{"formula": "zircon-type neodymium phosphate", "xc": "ML-r2SCAN", "distance to the next conduction band [eV]": 0.06}